Surrogate-model predictions

SiC (P63mc), 0 state of substitutional S on the Si sublattice diffusing with a Si vacancy, 4H | ML-estimated HSE06 | rate-limiting migration barrier 5.53 eV